At the ML-r2SCAN+U and HSE06 level, Sr2Co(TeO3)3 (P-1, triclinic) shows an εs of 11.
According to ML-r²SCAN, La3ScO6 (Cmc21, orthorhombic) has a predicted energy band gap of 4.3 eV.